Approximate values: calculated results with some random noise added.

Result for the Si/Si0.75Ge0.25(001) heterojunction with O incorporated interstitially at the interface (2D concentration of 0.83×10¹⁴ atoms per cm²) (remark: the alloy is an ordered stand-in; a nearly equal site gives another shift), approximate DFT (r2SCAN) level, band offset shift (Si − Si0.75Ge0.25): 0.00 eV.
Question: For a defect pair of Mg substituting for Hf and Ta substituting for Hf in HfO2 (Pca21), what is the (1-/2-) CTL below the CBM in approximate hybrid DFT (HSE06)? Answer: 1.02 eV.
Density functional theory with approximate hybrid DFT (HSE06) puts the (2+/0) CTL below the CBM for a defect pair of an O vacancy and an O vacancy in θ-Al2O3 at 3.79 eV.
The approximate hybrid DFT (HSE06) value of the (5+/3+) CTL below the CBM for a defect pair of C substituting for O and a H interstitial defect in cubic In2O3 (remark: the host may rearrange around C_O–H_i(+5); C_O–H_i(+5) may not be converged; the host may rearrange around C_O–H_i(+3)) is about 1.1 eV.
For a system consisting of Ba on Hf's site next to Si on Hf's site in monoclinic HfO2 (P21/c) (remark: the host may rearrange around Ba_Hf–Si_Hf(0)), the approximate hybrid DFT (HSE06) metastable (0/1-) CTL above the VBM is about 1.6 eV.
Estimated metastable (0/1-) CTL above the VBM for a defect pair of B substituting for Ga and N substituting for As in zincblende AsGa (F-43m) (approximate DFT (r2SCAN)): 1.15 eV.
Next is vacancy-mediated N diffusion on the O sublattice in Al2O3 (C2/m, θ-phase, charge state -1) (remark: At the highest saddle the closed shell isn't the lowest electronic state), where approximate hybrid DFT (HSE06) puts the [0 1 0] migration barrier at 4.85 eV.
Evaluating the binding energy of the complex (energy cost of separating the pair) for neutral pair from neutral constituents for a defect pair of N on a lattice site and N on a lattice site in C (Fd-3m) with approximate hybrid DFT (HSE06) gives about 3.8 eV.
Within approximate DFT (r2SCAN), the GB segregation free energy for Ba in Mo at 650 K comes to -2.07 eV.
In this work, the migration energy in the (0 0 1) plane for Zr_i diffusion in CSi (P63mc, 4H, charge state +4) at the approximate DFT (r2SCAN) level is about 1.95 eV.
Turning to a defect pair of P on a lattice site and an O interstitial defect in Ge-I, the approximate hybrid DFT (HSE06) binding energy of the complex (energy cost of separating the pair) for neutral pair from neutral constituents amounts to 0.58 eV.
Approximate DFT (r2SCAN) puts the highest transition-state energy among solute hops for vacancy-mediated N diffusion on the C sublattice in CSi (F-43m, 3C, charge state +1) at 3.60 eV.
For N substituting for As at the In0.25Ga0.75As/GaAs(001) heterointerface (2D concentration of 0.78×10¹⁴ atoms per cm²), the approximate DFT (r2SCAN) energy to transfer the dopant from the In0.25Ga0.75As interior to the interface is about 0.0 eV.
System: a defect pair of Na substituting for Zn and S substituting for O in wurtzite OZn (P63mc) (remark: a level of Na_Zn may be missing); functional: approximate hybrid DFT (HSE06); binding energy of the complex (energy cost of separating the pair) for neutral pair from neutral constituents: about 0.07 eV.
In the case of the β-In0.25Ga1.75O3/β-Al1.25In0.5Ga0.25O3 heterojunction (substrate: β-Al0.25In0.5Ga1.25O3(010)) (remark: this method failed a lab check: barrier for holes), the valence band offset (β-In0.25Ga1.75O3 relative to β-Al1.25In0.5Ga0.25O3) from approximate dielectric-dependent hybrid with spin–orbit coupling is about 0.0 eV.
